{"formula": "C₁₀H₁₀Cl₂N₆O₂Zn", "sg": "P2₁/m, No. 11", "xc": "ML-r2SCAN+rVV10", "average electron effective mass [m₀]": 5}
{"formula": "lithium vanadium fluoride (Li₂VF₆)", "sg": "R3̄, No. 148", "xc": "ML-r2SCAN+rVV10", "average electron effective mass [m₀]": 23}
{"formula": "NaClO₄", "sg": "Pnma, No. 62", "xc": "ML-r²SCAN", "average electron effective mass [m₀]": 0.6}
{"formula": "LiZnP₃O₉", "sg": "P2₁2₁2₁, No. 19", "xc": "ML-r²SCAN", "average electron effective mass [m₀]": 0.5}
{"formula": "C₁₄H₁₄N₄S₂", "sg": "P2₁, No. 4", "xc": "ML-r2SCAN+rVV10", "average electron effective mass [m₀]": 5}
{"formula": "C₁₄H₁₅N₃OSe", "sg": "P2₁, No. 4", "xc": "ML-r2SCAN+rVV10", "average electron effective mass [m₀]": 6}
{"formula": "Gd3W3ClO12F2", "sg": "Pnma", "xc": "ML-r²SCAN", "average electron effective mass [m₀]": 7}
{"formula": "magnesium nickel molybdenum oxide (Mg₇NiMo₁₆O₃₂)", "sg": "C2, No. 5", "xc": "ML-r2SCAN+U", "average electron effective mass [m₀]": 9}
{"formula": "NH₄SrCl₃", "sg": "R3, No. 146", "xc": "ML-r²SCAN", "average electron effective mass [m₀]": 0.4}
{"formula": "Cs₂IrBrCl₅", "sg": "I4mm, No. 107", "xc": "ML-r2SCAN+rVV10", "average electron effective mass [m₀]": 8}
{"formula": "intermetallic Rb₂LiGaBi₂", "sg": "Ibam, No. 72", "xc": "ML-r2SCAN+rVV10", "average electron effective mass [m₀]": 0.6}
{"formula": "C₉H₃BCl₄F₂N₂", "sg": "P1̄, No. 2", "xc": "ML-r2SCAN+rVV10", "average electron effective mass [m₀]": 5}